* BaCaSmGa in Cmcm: ML-r2SCAN electronic density of states at the Fermi level N(EF) 0.677 per eV per atom
* Ti₂Sc₄GaCu in R3̄m: ML-r2SCAN electronic density of states at the Fermi level N(EF) 0.653 per eV per atom
* SrCaAg₂Rh₂ in P3̄m1: ML-r2SCAN electronic density of states at the Fermi level N(EF) 0.457 per eV per atom
* BaNi₄Bi₁₂ in Im3̄: ML-r2SCAN+rVV10 electronic density of states at the Fermi level N(EF) 0.597 per eV per atom
* Ca4Zr8Ti4Zn2In15 in Imm2: ML-r2SCAN electronic density of states at the Fermi level N(EF) 0.460 per eV per atom
* Rh₂Cu₂La in P4/mbm: ML-r2SCAN electronic density of states at the Fermi level N(EF) 0.379 per eV per atom
* Pd₅Pt₂In₂ in C2/m: ML-r2SCAN electronic density of states at the Fermi level N(EF) 0.475 per eV per atom
* Au8CuAl2 in C2/m: ML-r2SCAN electronic density of states at the Fermi level N(EF) 0.250 per eV per atom